Values estimated by a neural network for materials that may not exist.

ML-r2SCAN+rVV10 with HSE06 band edges gives half-Heusler TmNiSb(110) covered by SnSe(100) (Pnma) (remark: 4f levels left out) a valence-band offset (SnSe minus TmNiSb) of -0.77 eV.

ML-r2SCAN+rVV10 predicts that monolayer BiOCl on PdBi2 has a work of separation without relaxation of 0.27 J/m^2.

ML-DFT (r2SCAN) gives CdCaF<sub>6</sub> (P-1) a conduction-band effective mass of 7.8 mₑ.

ML-r2SCAN+rVV10 predicts that a-Al<sub>32</sub>Se<sub>68</sub> (remark: a learned potential made the glass) has a formation energy relative to the pure elements of -0.68 eV/atom.

ML-r2SCAN with HSE06 band edges gives Pt<sub>3</sub>Zn deposited on AlN(10-10) (remark: this method failed a lab check) an n-type SBH of 3.35 eV.

ML-r2SCAN+rVV10 gives Tl<sub>2</sub>CsI<sub>3</sub> (Immm) an enthalpy of formation of -1.06 eV/atom.

an ML model of a dielectric-dependent hybrid with spin–orbit coupling predicts that β-Al0.75Ga1.25O3/β-Al1.5Ga0.5O3 on β-Al0.5In0.25Ga1.25O3(010) (remark: this method failed a lab check) has a valence-band offset (β-Al<sub>0.75</sub>Ga<sub>1.25</sub>O<sub>3</sub> minus β-Al<sub>1.5</sub>Ga<sub>0.5</sub>O<sub>3</sub>) of 0.17 eV.

ML-r2SCAN+rVV10 gives Bi<sub>2</sub>AcK<sub>3</sub>O<sub>6</sub> (C2/m) a predicted band-gap energy of 2.89 eV.

ML-r2SCAN+rVV10 predicts that amorphous B at 2.554 g/cm³ (remark: a learned potential made the glass) has a formation energy relative to the pure elements of 0.22 eV/atom.

ML-r2SCAN+U gives Mo<sub>4</sub>Fe<sub>4</sub>MnMg<sub>3</sub>O<sub>16</sub> (P2) (remark: without LO-TO splitting) a highest phonon wavenumber at q = 0 (without LO–TO splitting) of 697 1/cm.

ML-r2SCAN+rVV10 predicts that the (001) facet of Hf<sub>4</sub>CrCa<sub>23</sub>O<sub>32</sub> (P2/m) has an E<sub>vac</sub> − E<sub>VBM</sub> of 2.29 eV.

an ML model of a dielectric-dependent hybrid with spin–orbit coupling gives the LaScO<sub>3</sub>/Ba<sub>0.5</sub>Sr<sub>0.5</sub>TiO<sub>3</sub> heterojunction, pseudomorphic on GdScO<sub>3</sub>(001) (remark: this method failed a lab check) a valence-band offset (LaScO<sub>3</sub> minus Ba<sub>0.5</sub>Sr<sub>0.5</sub>TiO<sub>3</sub>) of -0.27 eV.